Surrogate-model predictions

hexagonal Pr (0001)/cubic YZn (110) interface | ML-estimated r2SCAN+rVV10 | work of separation 1.94 J/m²
hexagonal MoN (11-20)/cubic Fe3O4 (111) interface | ML-estimated r2SCAN+rVV10 | work of separation 3.68 J/m²
bcc W (110)/trigonal Ge2Sb2Te5 (0001) interface | ML-estimated r2SCAN+rVV10 (remark: this method failed a lab check: work of separation) | work of separation 1.88 J/m²
L12 ScRh3 (111)/cubic TiIr3 (111) interface | ML-estimated r2SCAN+rVV10 | work of separation 5.41 J/m²
cubic GeTe (110)/cubic LiCl (100) interface | ML-estimated r2SCAN+rVV10 | work of separation 0.25 J/m²
tetragonal MgF2 (110)/SiC (110) (F-43m) interface | ML-estimated r2SCAN+rVV10 | work of separation 1.33 J/m²
Pm-3m HfIr3(110) on Cmcm BaPdS2(010) | ML-estimated r2SCAN+rVV10 (remark: this method failed a lab check: work of separation) | work of separation 2.22 J/m²
zinc-blende ZnTe (100)/rhombohedral NaInS2 (10-14) interface | ML-estimated r2SCAN+rVV10 | work of separation 0.4 J/m²
Pm-3m LaCd(110) on F-43m ZnSe(100) | ML-estimated r2SCAN+rVV10 (remark: this method failed a lab check: work of separation) | work of separation 1.54 J/m²
tetragonal Hf3Si2 (110)/tetragonal Ti5Se4 (100) interface | ML-estimated r2SCAN+rVV10 | work of separation 2.8 J/m²
body-centered tetragonal In (110)/hexagonal GaN (0001)A interface | ML-estimated r2SCAN+rVV10 (remark: this method failed a lab check: work of separation) | work of separation 2.3 J/m²
c-BN (110)/cubic SnF3 (110) interface | ML-estimated r2SCAN+rVV10 | work of separation 1 J/m²
pyrite-type PtAs2 (110)/cubic CdSe (110) interface | ML-estimated r2SCAN+rVV10 | work of separation 1.02 J/m²
cubic Nb3Pt (110)/hexagonal WC (11-20) interface | ML-estimated r2SCAN+rVV10 | work of separation 5.14 J/m²
Pnma CaTiO3(100) on Pm-3m CsAu(110) | ML-estimated r2SCAN+rVV10 | work of separation 0.59 J/m²
cubic FeNi3 (110)/bcc V (110) interface | ML-estimated r2SCAN+rVV10 | work of separation 5.52 J/m²
hexagonal Pd2Ge (11-21)/tetragonal MoO2 (100) interface | ML-estimated r2SCAN+rVV10 | work of separation 1.02 J/m²
CsCl-type TbZn (110)/trigonal Cs2PtC2 (11-20) interface | ML-estimated r2SCAN+rVV10 (remark: this method failed a lab check: work of separation) | work of separation 1.22 J/m²
orthorhombic Co2Si (101)/B2 VTc (110) interface | ML-estimated r2SCAN+rVV10 | work of separation 5.27 J/m²
kagome CoSn (10-10)/cubic Ge (100) interface | ML-estimated r2SCAN+rVV10 (remark: this method failed a lab check: work of separation) | work of separation 2.91 J/m²
I4/mmm TaNi2(110) on I4/mmm Bi2O2Te(101) | ML-estimated r2SCAN+rVV10 (remark: this method failed a lab check: work of separation) | work of separation 2.02 J/m²
rock-salt NdS (100)/cubic LaRu2 (100) interface | ML-estimated r2SCAN+rVV10 | work of separation 1.98 J/m²
perovskite NdRhO3 (001)/cubic KTaO3 (110) interface | ML-estimated r2SCAN+rVV10 | work of separation 2.64 J/m²
F-43m InAs(110) on C2/c SrSiO3(100) | ML-estimated r2SCAN+rVV10 | work of separation 0.65 J/m²
tetragonal Hf5Te4 (110)/B2 HoMg (100) interface | ML-estimated r2SCAN+rVV10 | work of separation 1.69 J/m²
orthorhombic Pb3O4 (110)/monazite NdPO4 (010) interface | ML-estimated r2SCAN+rVV10 | work of separation 0.53 J/m²
fcc Al (100)/hexagonal Nb3S4 (10-10) interface | ML-estimated r2SCAN+rVV10 | work of separation 1.69 J/m²
L-Mg2NF (001)/rhombohedral RbSmO2 (10-11) interface | ML-estimated r2SCAN+rVV10 | work of separation 0.48 J/m²
cubic Ti2C (100)/hexagonal NbN (10-10) interface | ML-estimated r2SCAN+rVV10 | work of separation 2.73 J/m²
hexagonal WN (10-12)/CrB-type NiB (111) interface | ML-estimated r2SCAN+rVV10 | work of separation 4.53 J/m²
P-6m2 ZrTe(10-11) on P41212 SiO2(001) | ML-estimated r2SCAN+rVV10 (remark: this method failed a lab check: work of separation) | work of separation 2.23 J/m²
hexagonal AuSn (10-10)/tetragonal LaCuOSe (100) interface | ML-estimated r2SCAN+rVV10 (remark: this method failed a lab check: work of separation) | work of separation 0.8 J/m²